Rough figures, taken from calculations and perturbed at random

* monoclinic ZrO2 (space group P21/c), Mg on Zr's site next to Nb on Zr's site: approximate DFT-HSE06 (remark: the host may rearrange around Mg_Zr–Nb_Zr(+1)) transition level above valence band (+1/-1) 1.07 eV